Estimates for ideal, clean interfaces

Pm-3m NbRh<sub>3</sub> (100) on top of I4/mmm In (001) was studied in ML-predicted r2SCAN+rVV10, where its ideal work of separation equals 3.08 J m-2. Within ML-predicted r2SCAN+rVV10, Fm-3m RbBr (110) on top of Fm-3m CsF (110) is found to have an ideal work of separation of 0.3 J m-2. C2/m Pt<sub>3</sub>Si (110) on top of P6<sub>3</sub>/mmc Ti<sub>3</sub>Al (10-10) was studied in ML-predicted r2SCAN+rVV10, where its ideal work of separation equals 5.14 J m-2. Within ML-predicted r2SCAN+rVV10, Fm-3m ScSe (100) on top of Cmcm CrB (010) is found to have an ideal work of separation of 2.26 J m-2. Pm-3m SrMg(100) on Fd-3m LuIr2(100) was studied in ML-predicted r2SCAN+rVV10, where its ideal work of separation equals 3.01 J m-2. Pnma CaSc<sub>2</sub>O<sub>4</sub> (001) on top of Fm-3m BaS (100) was studied in ML-predicted r2SCAN+rVV10, where its ideal work of separation equals 0.74 J m-2. Cmcm HfSi<sub>2</sub> (010) on top of Pm-3m Ti<sub>3</sub>InN (100) was studied in ML-predicted r2SCAN+rVV10, where its ideal work of separation equals 3.76 J m-2. Cmcm CrB (111) on top of C2/m HgCdO<sub>2</sub> (100) was studied in ML-predicted r2SCAN+rVV10 (remark: this method failed a lab check: work of separation), where its ideal work of separation equals 1.77 J m-2. Within ML-predicted r2SCAN+rVV10, Pm-3m PaIr<sub>3</sub> (100) on top of I4/mcm V<sub>5</sub>Si<sub>3</sub> (101) is found to have an ideal work of separation of 5.57 J m-2. P6<sub>3</sub>/mmc BN (0001) on top of P6<sub>3</sub>/mmc LaSeF (0001) was studied in ML-predicted r2SCAN+rVV10, where its ideal work of separation equals 0.27 J m-2. Within ML-predicted r2SCAN+rVV10, Fm-3m Rh(111) on R-3m Bi2Se3(0001) (remark: this method failed a lab check: work of separation) is found to have an ideal work of separation of 1.49 J m-2. Within ML-predicted r2SCAN+rVV10, Pnma PtSi(100) on I4/mmm Pt2Si(112) is found to have an ideal work of separation of 2.79 J m-2. Pm-3m HfRu (110) on top of I-42d AgAlSe<sub>2</sub> (101) was studied in ML-predicted r2SCAN+rVV10 (remark: this method failed a lab check: work of separation), where its ideal work of separation equals 1.97 J m-2. Within ML-predicted r2SCAN+rVV10, P6<sub>3</sub>/mmc CuS (0001) on top of P6<sub>3</sub>/mmc Ti<sub>2</sub>AlC (0001) is found to have an ideal work of separation of 5.33 J m-2. Within ML-predicted r2SCAN+rVV10, N-terminated Ti<sub>3</sub>AlN (111) (antiperovskite type) with an Ir (111) overlayer (remark: this method has passed no lab check, and failed one on pairs that react) is found to have an ideal work of separation of 4.33 J m-2. Within ML-predicted r2SCAN+rVV10, Fm-3m Cu (111) on top of F-43m ScPtSb (110) (remark: this method failed a lab check: work of separation) is found to have an ideal work of separation of 2.45 J m-2. Pnma CoB (110) on top of Immm Sr<sub>2</sub>PdO<sub>3</sub> (001) was studied in ML-predicted r2SCAN+rVV10 (remark: this method failed a lab check: work of separation), where its ideal work of separation equals 1.37 J m-2. P4<sub>2</sub>/nmc HfO<sub>2</sub> (101) on top of Pna2<sub>1</sub> ZnGeN<sub>2</sub> (100) was studied in ML-predicted r2SCAN+rVV10, where its ideal work of separation equals 1.83 J m-2. P-6m2 NbN (10-12) on top of P-1 Mg<sub>2</sub>V<sub>2</sub>O<sub>7</sub> (001) was studied in ML-predicted r2SCAN+rVV10 (remark: this method failed a lab check: work of separation), where its ideal work of separation equals 2.29 J m-2. I4/mcm SrS<sub>2</sub> (001) on top of F-43m InP (100) was studied in ML-predicted r2SCAN+rVV10, where its ideal work of separation equals 2.11 J m-2. Within ML-predicted r2SCAN+rVV10, P4/mmm MnPt (110) on top of Ibam Ba<sub>2</sub>ZnBi<sub>2</sub> (110) (remark: this method failed a lab check: work of separation) is found to have an ideal work of separation of 1.4 J m-2. Pm-3m ThRh<sub>3</sub> (110) on top of F-43m ScAuSn (110) was studied in ML-predicted r2SCAN+rVV10 (remark: this method failed a lab check: work of separation), where its ideal work of separation equals 3.85 J m-2. Pm-3m MgAu (111) on top of P-3m1 MgI<sub>2</sub> (0001) was studied in ML-predicted r2SCAN+rVV10 (remark: this method failed a lab check: work of separation), where its ideal work of separation equals 0.3 J m-2. P6/mmm SrPd<sub>5</sub> (0001) on top of P6/mmm ThNi<sub>2</sub> (0001) was studied in ML-predicted r2SCAN+rVV10, where its ideal work of separation equals 4.15 J m-2.